Surrogate-model predictions

ML-estimated r2SCAN+rVV10 run on tetragonal CuInSe2(110) covered by cubic HfRu(110) (remark: this method failed a lab check: work of separation) finished: work of separation (WoS) = 2.33 J/m²
ML-estimated r2SCAN+rVV10 run on I4/mcm Hf2Ge(211) on Pm-3m TlBr(110) (remark: this method failed a lab check: work of separation) finished: work of separation (WoS) = 1.05 J/m²
ML-estimated r2SCAN+rVV10 run on tetragonal Ta2Ni(110) covered by fcc Rh(100) finished: work of separation (WoS) = 6.24 J/m²
ML-estimated r2SCAN+rVV10 run on cubic PbSe(100) covered by bcc Cs(110) (remark: this method failed a lab check: work of separation) finished: work of separation (WoS) = 0.47 J/m²
ML-estimated r2SCAN+rVV10 run on Fd-3m Bi2Ir2O7(100) on Pm-3m Cu3Au(100) finished: work of separation (WoS) = 1.62 J/m²
ML-estimated r2SCAN+rVV10 run on cubic BeS(110) covered by cubic InP(110) finished: work of separation (WoS) = 0.29 J/m²
ML-estimated r2SCAN+rVV10 run on tetragonal VNi3(112) covered by rhombohedral Sb(01-15) finished: work of separation (WoS) = 2.26 J/m²
ML-estimated r2SCAN+rVV10 run on orthorhombic CrB(010) covered by orthorhombic Y3Ge5(001) finished: work of separation (WoS) = 4.47 J/m²
ML-estimated r2SCAN+rVV10 run on cubic V3Si(100) covered by cubic Yb(111) finished: work of separation (WoS) = 2.43 J/m²
ML-estimated r2SCAN+rVV10 run on La(111) on Ni2B(112) (CuAl2 structure) (remark: this method has passed no lab check, and failed one on pairs that react) finished: interfacial cleavage energy = 3.6 J/m²
ML-estimated r2SCAN+rVV10 run on antiperovskite Ti3InN(110) covered by C15 MgCu2(110) finished: work of separation (WoS) = 3.57 J/m²
ML-estimated r2SCAN+rVV10 run on monoclinic Y2Si2O7(110) covered by tetragonal Zr2Si(001) (remark: this method failed a lab check: work of separation) finished: work of separation (WoS) = 1.67 J/m²
ML-estimated r2SCAN+rVV10 run on tetragonal RuIn3(101) covered by tetragonal Ti5Se4(100) (remark: this method failed a lab check: work of separation) finished: work of separation (WoS) = 1.43 J/m²
ML-estimated r2SCAN+rVV10 run on α-Ga(100) covered by hexagonal LaCu2(0001) finished: work of separation (WoS) = 2.51 J/m²
ML-estimated r2SCAN+rVV10 run on cubic SrZrO3(110) covered by face-centered cubic Ag(100) (remark: this method failed a lab check: work of separation) finished: work of separation (WoS) = 0.86 J/m²
ML-estimated r2SCAN+rVV10 run on trigonal BaMg2Sb2(0001) covered by hexagonal NbSe2(0001) (remark: this method failed a lab check: work of separation) finished: work of separation (WoS) = 0.65 J/m²
ML-estimated r2SCAN+rVV10 run on P42/mnm MgF2(100) on P213 FeSi(110) finished: work of separation (WoS) = 0.4 J/m²
ML-estimated r2SCAN+rVV10 run on tetragonal Cu2CdSiTe4(001) covered by stannite Cu2CdGeTe4(001) finished: work of separation (WoS) = 0.57 J/m²
ML-estimated r2SCAN+rVV10 run on P63/mmc WB2(0001) on I4/mmm Dy2O2Te(103) (remark: this method failed a lab check: work of separation) finished: work of separation (WoS) = 2.37 J/m²
ML-estimated r2SCAN+rVV10 run on hexagonal Tm(10-10) covered by antifluorite Rh2P(111) finished: work of separation (WoS) = 3.85 J/m²
ML-estimated r2SCAN+rVV10 run on hexagonal Si3N4(0001) covered by cubic Cs2TeBr6(111) finished: work of separation (WoS) = 0.62 J/m²
ML-estimated r2SCAN+rVV10 run on cubic La(111) covered by orthorhombic CaAg(111) finished: work of separation (WoS) = 1.45 J/m²
ML-estimated r2SCAN+rVV10 run on cubic RbCl(100) covered by monoclinic TiO(20-1) (remark: this method failed a lab check: work of separation) finished: work of separation (WoS) = 0.49 J/m²
ML-estimated r2SCAN+rVV10 run on orthorhombic Si2CN4(100) covered by cubic Sr3SnO(100) (remark: this method failed a lab check: work of separation) finished: work of separation (WoS) = 1.84 J/m²
ML-estimated r2SCAN+rVV10 run on hexagonal Ru(10-10) covered by orthorhombic V3B4(110) finished: work of separation (WoS) = 5.24 J/m²
ML-estimated r2SCAN+rVV10 run on Ce(001) on a W-ended W2B(001) substrate (remark: this method has passed no lab check, and failed one on pairs that react) finished: interfacial cleavage energy = 3.93 J/m²
ML-estimated r2SCAN+rVV10 run on orthorhombic Gd3NbO7(010) covered by cubic LaN(100) finished: work of separation (WoS) = 0.85 J/m²
ML-estimated r2SCAN+rVV10 run on cubic Cs2PbCl6(110) covered by tetragonal SrO2(001) finished: work of separation (WoS) = 0.22 J/m²
ML-estimated r2SCAN+rVV10 run on TiAl(101) on a RhSi(110) substrate (remark: this method has passed no lab check, and failed one on pairs that react) finished: interfacial cleavage energy = 3.26 J/m²
ML-estimated r2SCAN+rVV10 run on Ce(001) on a V-ended V3Si(111) substrate (remark: this method has passed no lab check, and failed one on pairs that react) finished: interfacial cleavage energy = 3.21 J/m²
ML-estimated r2SCAN+rVV10 run on Cu(111) on a NbC(001) substrate (remark: this method has passed no lab check, and failed one on pairs that react) finished: interfacial cleavage energy = 2.39 J/m²
ML-estimated r2SCAN+rVV10 run on orthorhombic FeP2(001) covered by monoclinic MoO2(010) (remark: this method failed a lab check: work of separation) finished: work of separation (WoS) = 2.05 J/m²